Compound, Space group, System, Method, Remark, Result
Na4Hf3TeS4O22, P213, "neutral Te vacancy (V_{Te}), Te-rich", ML-DFT (r2SCAN), -, formation energy E_f 4.45 eV
CaAl2SiN4, Pmn21, N self-interstitial (N_{i}), ML-hybrid DFT (HSE06), further charges may be stable, (+/0) thermodynamic transition level above the valence band edge 1.24 eV
Zn, Fm-3m, dilute Rh impurity, ML-DFT (r2SCAN), -, solution energy referenced to the solute's elemental chemical potential -1.14 eV
Cs4Na2Ca3Br9Cl3, P-1, -, ML-r2SCAN+rVV10, -, effective mass of electrons 0.41 m₀
LaGe on β-Ga2O3(100), -, -, ML-r2SCAN with HSE06 band edges, this method failed a lab check, Schottky barrier Φ_n 0.03 eV
AgTi deposited on a-HfO2, -, -, ML-DFT (r2SCAN), a learned potential made the glass, unrelaxed W_sep 2.24 J m-2
film of orthorhombic Cu3Sn(100) on rhombohedral BaTiF6(10-10), -, -, ML-r2SCAN+rVV10, this method failed a lab check, work of separation (WoS) 0.24 J m-2
Sr2Sc4Si2Sb5, P21/m, (010) facet, ML-DFT (r2SCAN), -, WF 3.98 eV
Be9V2Co6Pt, C2, -, ML-DFT (r2SCAN), -, plasma frequency ω_p 2.37 eV
K2Mg2TeO6, C2/m, -, "ML-r2SCAN, without spin-orbit coupling, over all directions", -, effective mass of electrons 0.51 m₀
Cr2CoC2, P4/mbm, -, ML-DFT (r2SCAN), -, shear modulus 151 GPa
Al, Fm-3m, dilute Ru solute, ML-DFT (r2SCAN), -, solution energy referenced to the solute's elemental chemical potential -1.84 eV